Surrogate-model predictions

ML-r²SCAN+rVV10 predicts that the P6̄m2 NbN (101̄0)/Pm3̄m BaZrO₃ (100) interface (remark: this method failed a lab check: work of separation) has a work of separation per unit area of 1.78 J m-2.

ML-r²SCAN+rVV10 gives Fm-3m Ag(111) on R-3m NaInS2(10-14) (remark: this method failed a lab check: work of separation) a work of separation per unit area of 0.7 J m-2.

ML-r²SCAN+rVV10 predicts that the Pm3̄m PrMg (100)/F4̄3m VFeSb (100) interface (remark: this method failed a lab check: work of separation) has a work of separation per unit area of 2.76 J m-2.

ML-r²SCAN+rVV10 gives the I4/mmm Hf₃Te₂ (001)/Pm3̄m SrHg (100) interface a work of separation per unit area of 1.06 J m-2.

ML-r²SCAN+rVV10 predicts that the P6/mmm ThNi₂ (0001)/P4₂/mnm Ti₂N (110) interface has a work of separation per unit area of 4.91 J m-2.

ML-r²SCAN+rVV10 predicts that the P6₃/mmc Re (0001)/I4̄2d CuInSe₂ (101) interface (remark: this method failed a lab check: work of separation) has a work of separation per unit area of 1.78 J m-2.

ML-r²SCAN+rVV10 gives CoAl(110) on Li2O(110) (antifluorite structure) (remark: this method failed a lab check: a work of adhesion's change between two substrates) an interface separation energy of 1.3 J m-2.

ML-r²SCAN+rVV10 predicts that F-43m AgI(100) on Pnma BiF3(010) has a work of separation per unit area of 0.24 J m-2.

ML-r²SCAN+rVV10 predicts that the P6₃/mmc Nb₂GaC (0001)/P6/mmm YGa₂ (101̄1) interface has a work of separation per unit area of 3.5 J m-2.

ML-r²SCAN+rVV10 predicts that the P6₃/m Nb₃S₄ (101̄0)/Fm3̄m Rh (111) interface has a work of separation per unit area of 2.47 J m-2.

ML-r²SCAN+rVV10 gives the F4̄3m ZnTe (100)/P3̄m1 CaCd₂As₂ (101̄1) interface a work of separation per unit area of 0.52 J m-2.

ML-r²SCAN+rVV10 gives P63/mmc TiSe(10-10) on Fm-3m InTe(100) a work of separation per unit area of 0.69 J m-2.

ML-r²SCAN+rVV10 gives the Pm3̄m ErMg (110)/Immm K₂PtS₂ (011) interface (remark: this method failed a lab check: work of separation) a work of separation per unit area of 0.77 J m-2.

ML-r²SCAN+rVV10 gives the I4/mcm V₅Si₃ (100)/Im3̄m Nb (100) interface a work of separation per unit area of 5.44 J m-2.

ML-r²SCAN+rVV10 gives C2/c ZrMo2O8(20-1) on I4/mmm Dy2O2Te(101) a work of separation per unit area of 1.15 J m-2.

ML-r²SCAN+rVV10 predicts that the Im3̄m V (100)/R3̄ ZnSnF₆ (112̄0) interface (remark: this method failed a lab check: work of separation) has a work of separation per unit area of 2.71 J m-2.

ML-r²SCAN+rVV10 gives Au(111) on OsO2(101) (rutile structure) (remark: this method has passed no lab check, and failed one on pairs that react) an interface separation energy of 1.4 J m-2.

ML-r²SCAN+rVV10 predicts that P63/mmc Na3P(10-10) on Pmc21 ScAlN2(100) [wurtzite (11-20)] has a work of separation per unit area of 0.78 J m-2.

ML-r²SCAN+rVV10 gives the Fm3̄m Th (111)/R3̄m Pt₂Te₃ (0001) interface a work of separation per unit area of 1.71 J m-2.

ML-r²SCAN+rVV10 predicts that Pm-3n Nb3Pt(100) on Fm-3m BaTe(100) (remark: this method failed a lab check: work of separation) has a work of separation per unit area of 1.75 J m-2.

ML-r²SCAN+rVV10 gives the P4mm BaTiO₃ (100)/Cmc2₁ SrBi₂Ta₂O₉ (100) interface a work of separation per unit area of 1.63 J m-2.

ML-r²SCAN+rVV10 gives Pm-3n V3Si(111) on P6/mmm LaCu2(10-10) a work of separation per unit area of 3.51 J m-2.

ML-r²SCAN+rVV10 gives the F4̄3m AlSb (110)/P6̄2m CaAgAs (101̄0) interface a work of separation per unit area of 1.13 J m-2.

ML-r²SCAN+rVV10 predicts that the Fm3̄m Pd (100)/Cmcm ZrSi₂ (010) interface has a work of separation per unit area of 4.95 J m-2.